# Machine-learning estimates (not first-principles results)

At the ML-r2SCAN+U and HSE06 level, Y2Mg10Mn4NiO22 (space group P-3) shows a static k value of 15.2.

At the ML-r2SCAN+U and HSE06 level, TlMo2O2(AsO4)(As2O7) (space group P2/c) shows a static k value of 12.6.

At the ML-r2SCAN+rVV10 level, LiCd2YTe4 (space group Pmn2_1) shows a static k value of 9.2.

According to ML-r2SCANh, Sr5As2O2 (space group Ima2) has a static k value of 17.0.

At the ML-r2SCAN+rVV10 and HSE06 level, AgN2S2O6F6 (space group P-1) shows a static k value of 4.50.

At the ML-HSE06 level, LiLuO2 (space group R-3m) shows a static k value of 25.2.

According to ML-r2SCAN and r2SCAN+rVV10, Cd(OH)Cl (space group C2/m) has a static k value of 6.9.

According to ML-r²SCAN, RbAgSe (space group Pnma) has a static k value of 7.1.

At the ML-PBEsol+U level, MnPO3 (space group Cmcm) shows a static k value of 9.3.

At the ML-r²SCAN level, AgMnGaF6 (space group P-31c) shows a static k value of 6.9.

According to ML-HSE06, NbON (space group P2/m) has a static k value of 31.2.

According to ML-r2SCAN and r2SCAN+rVV10, Tl2Pb2Se3 (space group C2/m) has a static k value of 49.7.